Surrogate-model predictions

ML-estimated HSE06 predicts that Sn_Si with a neighbouring V_Si [-1] in SiC [P63mc] (4H) has a long-range migration barrier of 4.1 eV.